- R3̄m Sb₂Te₃(0001)/Cmc2₁ Ag₅SbS₄(110) interface: ML-r²SCAN+rVV10 with HSE06 band edges valence offset (film less substrate) 0.93 eV
- CuSe₂ on top of c-BN(001): ML-DFT (r2SCAN) interface energy 4.00 J/m²
- amorphous Si₂₇.₆Ta₄.₉O₆₇.₅: ML-hybrid DFT (HSE06) (remark: a learned potential made the glass) estimated gap with tail states 5.67 eV
- amorphous Fe oxynitride with 8% N: ML-r²SCAN+rVV10 (remark: a learned potential made the glass) formation energy -1.76 eV/atom
- calcite-type barium carbonate(101̄4) surface: ML-DFT (r2SCAN) ionization potential 5.21 eV
- orthorhombic Cs₃SbO₂S₂ [Imm2]: ML-r²SCAN+rVV10 formation energy -1.46 eV per atom
- TiAl on top of Si(001): ML-DFT (r2SCAN) interface energy 0.36 J/m²
- Sr₃Nb–a-HfSiO₄ interface: ML-DFT (r2SCAN) (remark: a learned potential made the glass; this method failed a lab check) effective work function 3.64 eV
- In₀.₅Al₀.₂₅Ga₀.₂₅As/Al₀.₃₇₅Ga₀.₆₂₅As₀.₃₇₅Sb₀.₆₂₅ on a (001) InP substrate: ML-HSE06 + SOC (remark: this method failed a lab check) hole barrier from the first layer into the second -0.51 eV
- Pm3̄m Ni₃Si(110)/F4̄3m CuI(110): ML-r²SCAN+rVV10 with HSE06 band edges (remark: this method failed a lab check) electron barrier 1.61 eV
- amorphous La51Al49 oxynitride with 49% N: ML-r²SCAN with HSE06's shift (remark: a learned potential made the glass; this method failed a lab check) estimated Tauc gap 3.32 eV
- monoclinic Cu₃Ta₇O₁₉ [P2₁/m]: ML-r²SCAN+U estimated band gap 1.66 eV
- tetragonal ordered In₀.₅Al₀.₅As [P4̄m2], point defect Gd_In, in the growth that favours it most: ML-r²SCAN+rVV10 with HSE06 band edges (remark: further charges may be stable) formation energy with Fermi level in mid gap 1.70 eV
- rhombohedral Ta₆Cr₇(101̄10) surface [R3̄m]: ML-DFT (r2SCAN) work function 4.14 eV
- rhombohedral SiBI₇ [R3]: ML-r²SCAN+rVV10 formation energy -0.27 eV per atom
- F4̄3m ZnS(111)B with a P3̄m1 La₂O₂S(0001) overlayer, fit 3: ML-r²SCAN+rVV10 (remark: this method failed a lab check) work of separation 0.99 J/m²
- Y2MnBBi [Cmce]: ML-DFT (PBEsol) resistivity at 300 K 95 μΩ cm
- monoclinic Ca₃IrAl₃Si₂ [C2/m]: ML-DFT (r2SCAN) bulk modulus 73 GPa
- Al₃Sc(111)–α-cristobalite-type SiO₂(101) interface: ML-r²SCAN+rVV10 with HSE06 band edges electron barrier 3.36 eV
- tribasic magnesium phosphate-III: ML-r²SCAN+U hole mass 7.1 m_e
- LiSnTeAs8S9 [C2/c]: ML-hybrid DFT (HSE06) estimated band gap 0.26 eV
- amorphous As oxynitride with 17% N: ML-DFT (r2SCAN) (remark: a learned potential made the glass) formation energy -1.52 eV/atom
- orthorhombic AlSnON [Pca2₁]: ML-r²SCAN+rVV10 hole mass 0.90 m_e
- Ba2CePaO6 [Fm-3m], Na on Ba's site: ML-hybrid DFT (HSE06) (remark: further charges may be stable) transition level above valence band (+1/0) 0.21 eV
- monoclinic YAl₃Te₆ [P2₁/m]: ML-hybrid DFT (HSE06) estimated band gap 0.70 eV
- Zr₂Ga on top of O-terminated diamond(110): ML-r²SCAN with HSE06 band edges (remark: this method failed a lab check) electron barrier 3.33 eV
- cubic SrYRhSc [F4̄3m], interchange of one Sr atom and one Y atom, charge: 0: ML-DFT (r2SCAN) energy to exchange two nearby atoms -0.06 eV
- orthorhombic CaSb₆O₁₆ [Amm2], neutral point defect V_Sb, Sb-rich: ML-DFT (r2SCAN) formation energy 10.89 eV
- β-AlIn₀.₂₅Ga₀.₇₅O₃/β-AlGaO₃ on a (010) β-Al₀.₇₅Ga₁.₂₅O₃ substrate: an ML model of a dielectric-dependent hybrid + SOC (remark: this method failed a lab check) hole barrier from the first layer into the second -0.06 eV
- P4/nmm LaOBr(001)/P3̄m1 SrMg₂Bi₂(101̄1) interface: ML-r²SCAN+rVV10 with HSE06 band edges valence offset (film less substrate) -4.64 eV
- orthorhombic strontium chlorite [Ccce]: ML-r²SCAN+rVV10 bulk modulus 47.1 GPa
- CaRh2O4 [R-3m]: ML-r²SCAN+rVV10 mean electron effective mass 1.30 electron masses